- monolayer arsenene in contact with TiTe2: ML-r2SCAN+rVV10 with HSE06 band edges (remark: this method failed a lab check) barrier height ΦBn 1.31 eV
- Fm-3m LiBr(100) on I-42m Cu2CdSnS4(001): ML-r2SCAN+rVV10 (remark: this method failed a lab check) interface separation energy 0.37 J m⁻²
- CdFe2B4W4Au (I-42m), (102) surface: ML-r2SCAN meta-GGA E_vac − EF 4.61 eV
- Ba3Sr2Au4 intermetallic (C2/m, monoclinic), (31-2) face: ML-r2SCAN meta-GGA specific surface energy 0.41 J m⁻²
- β-Al0.25Lu0.25Ga1.5O3/β-Al0.5In0.25Ga1.25O3 (substrate: β-Ga2O3(−201)): an ML model of a dielectric-dependent hybrid with spin–orbit coupling (remark: this method failed a lab check) conduction band discontinuity ΔEc (positive if higher in the second layer) -0.06 eV
- Mg4InPS4 (P21): ML-HSE06 hybrid DFT heat of formation -1.27 eV atom⁻¹
- α-Co2Si(101)/tetragonal Hg2GeSe4(001): ML-r2SCAN+rVV10 with HSE06 band edges (remark: this method failed a lab check) barrier height ΦBn 0.15 eV
- ErIn2AsO7 (R-3c): ML-r2SCAN+D4 heat of formation -2.19 eV atom⁻¹
- amorphous W64Zr36 oxide: ML-r2SCAN with HSE06's shift (remark: a learned potential made the glass; this method failed a lab check) estimated Tauc gap 4.17 eV
- β-Al0.25Ga1.75O3/β-YScO3 on β-Ga2O3(−201): an ML model of a dielectric-dependent hybrid with spin–orbit coupling (remark: this method failed a lab check) conduction band discontinuity ΔEc (positive if higher in the second layer) 1.86 eV
- AlSb/In0.5Ga0.5As (substrate: InAs(001)): ML-HSE06 with spin–orbit coupling (remark: this method failed a lab check) conduction band discontinuity ΔEc (positive if higher in the second layer) -1.26 eV
- Cu2WO4 (P-1), (010) surface, from the bulk band edges: ML-r2SCAN meta-GGA IP 5.57 eV
- barium chromium molybdenum oxide (Ba3Cr2MoO9) (P-3m1, trigonal): ML-r2SCAN+U mh* 5.4 m0
- In0.5625Al0.4375As/GaAs0.0625Sb0.9375 (substrate: InAs(110)): ML-HSE06 with spin–orbit coupling (remark: this method failed a lab check) valence band discontinuity ΔEv (positive if higher in the first layer) -0.73 eV
- glassy Si9As18Sb22Te45Se6: ML-HSE06 hybrid DFT (remark: a learned potential made the glass) estimated electronic gap not counting tail states 1.46 eV
- glassy 91.4HfO2·7.1WO3·1.5Ga2O3: ML-r2SCAN+rVV10 (remark: a learned potential made the glass) energy of formation from the elements -3.54 eV atom⁻¹
- cobalt nickel cadmium carbide (CoNi2CdC) (P4/mmm, tetragonal): ML-r2SCAN meta-GGA plasma frequency 3.03 eV
- Tm2O2Se (P-3m1, trigonal): ML-r2SCAN meta-GGA (remark: 4f levels left out) estimated band gap Eg 2.56 eV
- film of Al(111) on La2SiO5(100) (X1 oxyorthosilicate type): ML-r2SCAN+rVV10 with HSE06 band edges barrier height ΦBn 1.89 eV
- strontium samarium manganese sulfide (SrSmMnS4) (I4mm, tetragonal): ML-r2SCAN+U heat of formation -1.82 eV atom⁻¹
- barium platinum boride (Ba2PtB10) (Pbam, orthorhombic), (041) face: ML-r2SCAN+D4 specific surface energy 1.50 J m⁻²
- barium lithium tin sulfide (BaLi2SnS4) (I222, orthorhombic), (010) face: ML-r2SCAN meta-GGA IP 6.44 eV
- Cs2Mn3H4P4O12 (R-3m, rhombohedral): ML-r2SCAN+U mh* 12.7 m0
- glassy 42.9Nb2O5·57.1TiO2: ML-r2SCAN meta-GGA (remark: a learned potential made the glass) dielectric constant κ (static) 27.2